Estimates, from a fitted model

Columns: ML-estimated band gap [eV]; ML-estimated formation enthalpy [eV/atom]; ML-estimated thermal conductivity k [W/(m K)]; ML-estimated elastic modulus [GPa]
Ag2 O11 P4 = 4.86 -2.01 2.0 52
ZnO0.75S0.25 = 2.87 -1.59 11 106
Cu3 I1 P6 Se10 = 1.71 -0.16 1.2 32.6
Ca1 Ge2 N2 O2 = 3.93 -1.48 6.4 139
Er4 Ge4 O22 Ti5 (C2/m) = 3.39 -3.05 2.2 178
Bi2Se2O = 0.64 -0.65 1.1 66
AgBi2I6.3Br0.7 = 1.73 -0.43 0.26 18.9
Pb0.4Ca0.3Mg0.009Ba0.291MoO4 = 3.45 -2.30 1.7 74
Al0.6016Sn0.0384In0.13Ga0.23N = 3.80 -1.13 11 256
Sr(HO)2 = 6.17 -2.01 8 48.4
PtC4S2Cl1.9I0.1 = 2.22 0.04 2.8 16.1
Dy0.03Y0.97VO4 = 3.76 -3.20 9 139
Ba3 F1 Fe1 S4 = 1.48 -2.25 1.1 60
K2.8Cs1.2HgSe4HO0.5 = 1.82 -0.95 0.39 20.2
V2Zn0.3Ni2.7O8 = 2.26 -1.93 4.3 160
Br1 Ga1 S4 Sb2 = 1.90 -0.54 1.0 36.2
Sr4Zr2.94Hf0.06O10 = 5.20 -3.60 2.6 200
Cd1 Ge2 K2 Se6 = 2.19 -0.77 0.72 27.8
P63/mmc WS0.12Se1.88 = 1.64 -0.65 24 92
Ba3 Mo2 N6 = 1.82 -0.87 3.5 88
Ag2 O6 Sn1 Te1 = 2.09 -1.11 3.1 113
Hg0.4Cd0.6Te = 0.56 -0.36 1.0 39.0
La4 O3 S3 = 3.70 -3.35 4.0 112
H6C4PtO6 = 3.65 -0.70 2.1 19.6